Surrogate-model predictions

## Fd-3m Si(100) on I41/amd BaCu2O2(001)
ML-predicted r2SCAN+rVV10 results
work of separation: 2.32 J/m²

## ScSe(100) (Fm3̄m) covered by Al(111) (Fm3̄m)
ML-predicted r2SCAN+rVV10 results
work of separation: 1.1 J/m²

## Pm-3m NdZn(110) on P-421c Pd4Se(100)
ML-predicted r2SCAN+rVV10 results
work of separation: 3.63 J/m²

## Cu(111)–ζ-Fe2N-structured W₂C(111) interface
ML-predicted r2SCAN+rVV10 results
remark: this method has passed no lab check, and failed one on pairs that react
work of separation: 3.15 J/m²

## NiSi₂(111) (Fm3̄m) covered by MgCu₂(111) (Fd3̄m)
ML-predicted r2SCAN+rVV10 results
work of separation: 2.79 J/m²

## V₂B₃(010) (Cmcm) covered by CoSi₂(110) (Fm3̄m)
ML-predicted r2SCAN+rVV10 results
work of separation: 4.42 J/m²

## InSb(100) (F4̄3m) covered by SnO₂(110) (P4₂/mnm)
ML-predicted r2SCAN+rVV10 results
work of separation: 1.18 J/m²

## MgGeAs₂(110) (I4̄2d) covered by MgB₄(001) (Pnma)
ML-predicted r2SCAN+rVV10 results
work of separation: 1.6 J/m²

## Sb(0001)–ruthenium diboride-structured OsB₂(110) interface
ML-predicted r2SCAN+rVV10 results
remark: this method has passed no lab check, and failed one on pairs that react
work of separation: 1.24 J/m²

## P4/nmm TaMoN(001) on P41212 Ti5Si4(001)
ML-predicted r2SCAN+rVV10 results
work of separation: 2.28 J/m²

## Co(101̄0) (P6₃/mmc) covered by AuSn(0001) (P6₃/mmc)
ML-predicted r2SCAN+rVV10 results
work of separation: 2.7 J/m²

## Pt₂Ge(101̄0) (P6̄2m) covered by Ho(101̄1) (P6₃/mmc)
ML-predicted r2SCAN+rVV10 results
work of separation: 4.13 J/m²